Estimates, from a fitted model

ML-estimated elastic constant C11 [gigapascals]:
Cr2LiCs3O8 = 46
FeGd = 90
Cd2CeK3I4Cl6 = 31
Ca6SrAs2ClBr7 = 69
GaNiAu2 = 180
NRh3 (space group Pm-3m, #221) = 410
Cu3.04Al0.352Zn0.528Ta0.08 = 180
CaMg(MoO3)2 = 320
lithium gadolinium fluoride = 110
ReVNb = 370
Ti0.93Ta0.07 = 160
copper(I) fluoride = 76
Zr2Tb2O7 = 310
BVS4 = 62
ordered Na0.5Cs0.5I (space group Fm-3m, #225) = 25
ZnCl = 37
DyNa3I6 = 22
Al0.8Ir0.04Co6.28W0.88 = 290
Fe1.49Ni2.51 = 240
CeAu4Sb12 = 120
PtMg = 210
Fe0.67Ir0.33 = 250
W0.05Nb0.95 = 250
Zn9GaAs7 = 100